Calculated results with some random noise added

monoclinic ZrO2, Nb-on-Zr substitution adjacent to the La-on-Zr substitution
functional: approximate HSE06
ε(+1/0) above the valence band maximum: 1.04 eV

monoclinic HfO2, Lu_Hf-Zr_Hf complex
functional: approximate HSE06
position of the 0/-1 level above the VBM: 0.26 eV